Rough figures, taken from calculations and perturbed at random

- wurtzite GaN in P63mc, 1NN complex of F at an interstitial site with the Sn_Ga substitutional defect: approximate HSE06 (remark: F_i can rearrange into a lower defect) fixed-charge binding energy (q = +1) 0.6 eV
- zinc-blende GaAs in F-43m, arsenic in place of one gallium atom paired with silicon in place of one gallium atom: approximate HSE06 binding energy in the neutral charge state -0.24 eV
- bixbyite In2O3, Mg in place of one In atom paired with a Zn atom occupying an In site: approximate HSE06 (remark: the host may rearrange around Mg_In–Zn_In(+1); the host may rearrange around Zn_In(+1)) pair binding energy (Mg_In(0) + Zn_In(+1) → Mg_In–Zn_In(+1)) 1.85 eV
- monoclinic ZrO2, Y occupying one Zr site with Ge occupying one Zr site as its nearest neighbour: approximate HSE06 pair binding energy for a Fermi level at the conduction band's bottom -0.38 eV
- monoclinic HfO2, Ba_Hf-W_Hf complex: approximate HSE06 binding energy (positive if they attract) (Ba_Hf(-2) + W_Hf(0) → Ba_Hf–W_Hf(-2)) 0.01 eV
- hafnon, HfSiO4, B on the Si site paired with P on the Si site: approximate HSE06 binding energy (positive if they attract) (B_Si(0) + P_Si(+1) → B_Si–P_Si(+1)) 0.41 eV
- wurtzite ZnO, Al_Zn substitutional defect directly beside Al substituting for Zn: approximate HSE06 binding energy with pair and constituents neutral -0.49 eV
- diamond cubic Si in Fd-3m, Ga on Si's site next to interstitial C: approximate HSE06 binding energy (positive if they attract) (Ga_Si(-1) + C_i(+1) → Ga_Si–C_i(0)) 1.05 eV
- rutile SnO2, In_Sn-N_O pair: approximate HSE06 (remark: N_O(+4) may not be converged; the host may rearrange around N_O(+4)) energy released by the reaction In_Sn(-1) + N_O(+4) → In_Sn–N_O(+3) 2.84 eV
- bulk 2H-WS2, H interstitial and the W vacancy side by side: approximate HSE06 neutral-state association energy 2.55 eV
- low quartz (SiO2), substitutional Sn on the Si sublattice beside Mg in place of one Si atom: approximate HSE06 (remark: the host may rearrange around Mg_Si–Sn_Si(0); the host may rearrange around Mg_Si(0)) binding energy of the pair in charge state 0 1.57 eV
- diamond-cubic Ge, complex of substitutional Bi on the Ge sublattice and an O atom at an interstitial site: approximate HSE06 (remark: the host may rearrange around Bi_Ge–O_i(-1)) pair binding energy (Bi_Ge(+1) + O_i(0) + 2 e⁻ → Bi_Ge–O_i(-1)) 0 eV